According to ML-r²SCAN+rVV10, the cubic Dy2O3(110)/cubic InP(110) interface, fit 2 (remark: this method failed a lab check) has an interface separation energy of 0.77 J m⁻².
At the ML-r²SCAN+rVV10 level, Im-3m V(111) on P42/mnm ZnF2(100) (remark: this method failed a lab check) shows an interface separation energy of 2.18 J m⁻².
According to ML-r²SCAN+rVV10, the tetragonal Sr3Ti2O7(001)/cubic BaS(100) interface (remark: this method failed a lab check) has an interface separation energy of 0.54 J m⁻².
At the ML-r²SCAN+rVV10 level, the fcc Ag(111)/rhombohedral LiPb(10-11) interface (remark: this method failed a lab check) shows an interface separation energy of 1.44 J m⁻².